ML-r2SCAN+U on a learned potential's paths gives Mn vacancy (V(Mn)) diffusion in Cr2Mn2O7 (space group C2/m) (ion charge: 2, path: the easiest) a migration energy barrier of 1.27 eV.

ML-r2SCAN on a learned potential's paths predicts that F vacancy (V(F)) diffusion in B2CsF8Na (space group R-3) (ion charge: -1, path: the easiest) has a migration energy barrier of 0.24 eV.

ML-r2SCAN on a learned potential's paths gives interstitial Mg (Mg(i)) diffusion in MgO3Zr (space group Pm-3m) (ion charge: 2, path: the easiest) a migration energy barrier of 0.86 eV.

ML-r2SCAN on a learned potential's paths gives Y vacancy (V(Y)) diffusion in N4Y3 (space group P4/mnc) (path: the easiest) a migration energy barrier of 1.78 eV.